None of the values below was calculated or measured; each is a machine-learned estimate of what the named method would yield. Some random noise has been added.

Here the neutral-pair binding energy for a single Zr vacancy immediately neighbouring Ge occupying one Zr site in Hf0.5Zr0.5O2 in hafnia's polar orthorhombic form, with Hf and Zr in alternate (001) planes is given by ML-HSE06 as about 0.2 eV.
Result for the Br_O substitutional defect paired with As occupying one O site at nearest-neighbour distance in polar orthorhombic HfO2, ML-HSE06 level, binding energy (energy released when two neutral defects form a neutral pair): 3.8 eV.
We consider a single F interstitial adjacent to one Re atom in place of a host Ga atom in GaN (P63mc), for which the ML-HSE06 pair binding energy (energy of the isolated neutral defects minus that of the neutral pair) is about 2.10 eV.
The ML-HSE06 value of the defect-pair binding energy for the nearest-neighbour configuration of the F interstitial and one Sb atom in place of a host Al atom in rhombohedral LaAlO3 (remark: all defects neutral) is 5.29 eV.
